Surrogate-model predictions

1. 4H-SiC (space group P63mc), one Fe atom in an interstitial position adjacent to Au occupying one C site: ML-estimated HSE06 pair binding energy at total charge 0 1.65 eV
2. HfO2 (space group Pca21), complex of Li in place of one Hf atom and a missing Hf atom: estimated HSE06 (remark: shallow levels aren't counted) ε(-5/-7) referenced to the valence band edge 2.65 eV